Estimated by a model fitted to DFT

compound; space group; system; functional; remark; result
rutile titania; -; complex of an aluminum-for-titanium substitution and a carbon-for-titanium substitution (Al(Ti)–C(Ti)); ML-estimated HSE; shallow levels aren't counted; trap level Et − Ev (+/2+) 0.42 eV
α-aluminium oxide; -; complex of a lithium-for-aluminum substitution and an iron interstitial (Li(Al)–Fe(i)); ML-HSE; shallow levels aren't counted; trap level Et − Ev (2+/3+) 0.25 eV
rutile stannic oxide; P42/mnm; complex of a carbon-for-oxygen substitution and a potassium-for-tin substitution (C(O)–K(Sn)); estimated HSE; shallow levels aren't counted; trap level Et − Ev (−/+) 2.27 eV
bromellite (beryllia); -; complex of a niobium-for-beryllium substitution and an yttrium-for-beryllium substitution (Nb(Be)–Y(Be)); ML-HSE; shallow levels aren't counted; trap level Et − Ev (3−/2−) 9.36 eV
h-boron nitride; P63/mmc; complex of a titanium-for-boron substitution and a carbon interstitial (Ti(B)–C(i)); estimated HSE; shallow levels aren't counted; trap level Et − Ev (2−/−) 5.39 eV
monoclinic ZrO2; P21/c; Sr on Zr's site next to interstitial Cr; ML-predicted HSE; shallow levels aren't counted; trap level Et − Ev (+/3+) 0.61 eV
gallium(III) nitride; -; complex of a carbon-for-nitrogen substitution and a calcium-for-gallium substitution (C(N)–Ca(Ga)); ML-predicted HSE; shallow levels aren't counted; trap level Et − Ev (0/2+) 0.8 eV
β-silicon carbide; -; complex of an aluminum-for-silicon substitution and a chlorine-for-carbon substitution (Al(Si)–Cl(C)); surrogate HSE; shallow levels aren't counted; trap level Et − Ev (0/+) 2.07 eV
monoclinic hafnium dioxide; P21/c; complex of a boron-for-hafnium substitution and a magnesium-for-hafnium substitution (B(Hf)–Mg(Hf)); estimated HSE; shallow levels aren't counted; trap level Et − Ev (0/+) 0.77 eV
diamond cubic Si; Fd-3m; vacancy of Si next to interstitial Na; ML-HSE; shallow levels aren't counted; trap level Et − Ev (0/+) 0.23 eV
rhombohedral lanthanum aluminum oxide; R-3c; complex of an arsenic-for-oxygen substitution and a nickel-for-lanthanum substitution (As(O)–Ni(La)); surrogate HSE; shallow levels aren't counted; trap level Et − Ev (4−/3−) 4.93 eV
quartz (silicon dioxide); P3221; complex of a boron-for-silicon substitution and a tellurium-for-oxygen substitution (B(Si)–Te(O)); ML-predicted HSE; shallow levels aren't counted; trap level Et − Ev (0/+) 2.67 eV
aluminum nitride; -; complex of a manganese-for-aluminum substitution and a silicon-for-nitrogen substitution (Mn(Al)–Si(N)); surrogate HSE; shallow levels aren't counted; trap level Et − Ev (−/0) 2.9 eV
beta-gallia; -; complex of a hydrogen interstitial and a nickel interstitial (H(i)–Ni(i)); estimated HSE; shallow levels aren't counted; trap level Et − Ev (+/2+) 2.76 eV
2H-WSe2; P63/mmc; Hf on W's site next to a vacancy of W; ML-HSE; shallow levels aren't counted; trap level Et − Ev (3−/2−) 1.28 eV
cubic yttrium(III) oxide; -; complex of a beryllium-for-yttrium substitution and a tungsten-for-yttrium substitution (Be(Y)–W(Y)); surrogate HSE; shallow levels aren't counted; trap level Et − Ev (+/2+) 2.64 eV
ordered Hf0.5Zr0.5O2; Pc; complex of a beryllium-for-zirconium substitution and a manganese-for-hafnium substitution (Be(Zr)–Mn(Hf)), ordered alloy; surrogate HSE; shallow levels aren't counted; trap level Et − Ev (2−/−) 1.75 eV
α-quartz GeO2; P3121; C on Ge's site next to O on Ge's site; surrogate HSE; shallow levels aren't counted; trap level Et − Ev (0/+) 2.08 eV
bixbyite indium sesquioxide; -; complex of a molybdenum-for-indium substitution and a hydrogen interstitial (Mo(In)–H(i)); estimated HSE; shallow levels aren't counted; trap level Et − Ev (3+/4+) 1.32 eV
IGZO; P2/m; complex of a beryllium-for-zinc substitution and a fluorine interstitial (Be(Zn)–F(i)), ordered alloy; ML-estimated HSE; shallow levels aren't counted; trap level Et − Ev (+/2+) 0.1 eV
diamond (carbon); -; complex of a substitutional germanium dopant and a substitutional potassium dopant (Ge(C)–K(C)); estimated HSE; shallow levels aren't counted; trap level Et − Ev (−/0) 1.97 eV
indium(III) phosphide; -; complex of a boron-for-indium substitution and a phosphorus antisite on the indium site (B(In)–P(In)); ML-estimated HSE; shallow levels aren't counted; trap level Et − Ev (0/+) 0.98 eV
molybdenite (molybdenum(IV) sulfide); P63/mmc; complex of a beryllium-for-molybdenum substitution and a carbon-for-sulfur substitution (Be(Mo)–C(S)); ML-HSE; shallow levels aren't counted; trap level Et − Ev (3−/2−) 1.36 eV
cubic scandium(III) oxide; Ia-3; complex of a fluorine-for-oxygen substitution and a nitrogen-for-oxygen substitution (F(O)–N(O)); surrogate HSE; shallow levels aren't counted; trap level Et − Ev (2−/−) 5.56 eV